formula  symmetry  method  result
Mn3Rh13  No. 137  ML-DFT (r2SCAN)  largest site-resolved magnetic moment 3.69 Bohr magnetons
Ni2In3(0001) grown on Er(0001)  -  ML-r²SCAN+rVV10  work function of Ni2In3 minus that of Er 0.89 eV
Nb2GaFeS8  No. 5  ML-hybrid DFT (HSE06)  energy change from FM to the most stable non-FM ordering -44 meV per magnetic atom
Y2ScGa12Se18  No. 187  ML-DFT (r2SCAN)  reflectance at a wavelength of 450 nm 28.1 %